Output of a DFT surrogate for possibly hypothetical materials (not simulated directly):

Calculations on Fm-3m Al(111) on Pnma SrSnO3(010) with ML-r2SCAN+rVV10 with HSE06 band edges (remark: this method failed a lab check) yield a barrier height Φ$_{Bn}$ of 0.03 eV.
With ML-r2SCAN+rVV10 with HSE06 band edges, we obtain for a HgIn (10$\bar{1}$4) contact to Ba$_{4}$Ta$_{2}$O$_{9}$ (0001) (remark: this method failed a lab check) a barrier height Φ$_{Bn}$ of 2.32 eV.
Calculations on Pm-3m NiAl(111) on P3121 GaPO4(0001) with ML-r2SCAN+rVV10 with HSE06 band edges (remark: this method failed a lab check) yield a barrier height Φ$_{Bn}$ of 1.87 eV.
Calculations on an ErMg (100) contact to MoO$_{3}$ (100) with ML-r2SCAN+rVV10 with HSE06 band edges (remark: this method failed a lab check; 4f levels left out) yield a barrier height Φ$_{Bn}$ of 0.16 eV.
Calculations on Cmcm Pd3Te2(010) on I-42m Cu2HgGeS4(001) with ML-r2SCAN+rVV10 with HSE06 band edges (remark: this method failed a lab check) yield a barrier height Φ$_{Bn}$ of 0.28 eV.
With ML-r2SCAN+rVV10 with HSE06 band edges, we obtain for a Sc$_{2}$C (0001) contact to Ag$_{2}$SiF$_{6}$ (111) [Fm$\bar{3}$m] (remark: this method failed a lab check) a barrier height Φ$_{Bn}$ of 0.61 eV.
With ML-r2SCAN+rVV10 with HSE06 band edges, we obtain for Pm-3m MgPd(110) on I41/amd BaCu2O2(001) (remark: this method failed a lab check) a barrier height Φ$_{Bn}$ of 0.70 eV.
With ML-r2SCAN+rVV10 with HSE06 band edges, we obtain for a RuAl (110) contact to CaMg$_{2}$As$_{2}$ (10$\bar{1}$1) (remark: this method failed a lab check) a barrier height Φ$_{Bn}$ of 0.69 eV.